Surrogate-model predictions for possibly hypothetical materials (not calculations):

1. amorphous B74Ba16Hf10 oxide: ML-r²SCAN with HSE06's shift (remark: a learned potential made the glass; this method failed a lab check) estimated band gap energy by the Tauc method 6.57 eV